Surrogate-model predictions

HfZrO4 (Pc), Cd occupying one Hf site immediately neighbouring a single Al atom replacing Hf, an ordered alloy | estimated HSE06 (remark: shallow levels aren't counted) | transition level for 0/-1 relative to the VBM: 0.91 eV
wurtzite AlN, Hf_Al-Re_Al pair | ML-HSE06 (remark: shallow levels aren't counted) | position of the 0/-1 level above the VBM: 4.84 eV